a-Si0.77P0.15Al0.08O2.035 | ML-r2SCAN meta-GGA (remark: a learned potential made the glass) | static relative permittivity: 3.99
a-Si–B–H (42 at.% Si, 39 at.% B and 19 at.% H, ρ = 2.037 g/cm³) | ML-r2SCAN meta-GGA (remark: a learned potential made the glass) | static relative permittivity: 15.0
a-Ga16Ge20Te64 | ML-r2SCAN meta-GGA (remark: a learned potential made the glass) | static relative permittivity: 22.4
a-In0.91Ba0.09O1.455 | ML-r2SCAN meta-GGA (remark: a learned potential made the glass) | static relative permittivity: 15.6
a-La0.94Sc0.06OxNy (N/(N+O) = 0.19) | ML-r2SCAN meta-GGA (remark: a learned potential made the glass) | static relative permittivity: 27.3
a-Si0.84B0.16OxNy (N/(N+O) = 0.33) | ML-r2SCAN meta-GGA (remark: a learned potential made the glass) | static relative permittivity: 4.92
a-Ge0.78P0.12La0.1O2.01 | ML-r2SCAN meta-GGA (remark: a learned potential made the glass) | static relative permittivity: 7.5
a-Si0.51Ba0.35Zr0.14OxNy (N/(N+O) = 0.6) | ML-r2SCAN meta-GGA (remark: a learned potential made the glass) | static relative permittivity: 13.7